formula	space group	case	method	remark	result
FrInTe2	R-3m, No. 166	-	ML-r2SCAN+rVV10, quasi-harmonic to first order	-	mean linear thermal expansion at 300 K by r2SCAN 22 10⁻⁶/K
Na9AlP3N	P-1, No. 2	N_{i}	ML-r2SCAN with HSE06 band edges	further charges may be stable	transition level above valence band (0/-1) 1.3 eV
rhodium(111)/1L-MoTe2 contact	-	-	ML-r2SCAN+rVV10 with HSE06 band edges	this method failed a lab check	electron barrier 0.8 eV
La6CoBr10	P-1, No. 2	-	ML-r2SCAN+rVV10	-	hole mass 3 m_e
Y3Ge5/3C-SiC(100) stack	-	-	ML-r2SCAN	-	interface energy 1.7 J/m²
amorphous Ti88Ta12 oxynitride with 23% N	-	-	ML-r2SCAN	a learned potential made the glass	static dielectric constant 34
Y2Al3GaO9	P-4, No. 81	-	ML-G0W0 with spin-orbit coupling	-	predicted band gap 6.9 eV
BeAl2Ta2O9	R-3c, No. 167	-	ML-r2SCAN	-	electronic permittivity by r2SCAN 4.3
C18H17N3S2	P2_1, No. 4	-	ML-r2SCAN+rVV10	-	mean electron effective mass 7 m_e
orthorhombic iron diphosphide (010) on a cubic ErAuSn(110) substrate, coincidence cell 2	-	-	ML-r2SCAN+rVV10 with HSE06 band edges	4f levels left out	valence offset (film less substrate) -1.3 eV
trigonal lanthanum oxide (0001) on a tetragonal copper zinc germanium selenide (001) substrate	-	-	ML-r2SCAN+rVV10 with HSE06 band edges	-	valence offset (film less substrate) -2.0 eV
Ag4S3	R-3m	(0001) surface	ML-r2SCAN	-	surface energy 0.2 J/m2